Estimates from a network trained on simulations for materials that may not exist (not first-principles results).

ML-r²SCAN+rVV10 on a learned potential's paths run on BaSe in Fm-3m, Se migration by the interstitial mechanism, path: the easiest finished: activation energy for migration = 0.24 eV
ML-DFT-r2SCAN run on Sr2La(CO3)3F(100) surface in No. 11, from the bulk band edges finished: ionization energy = 6.31 eV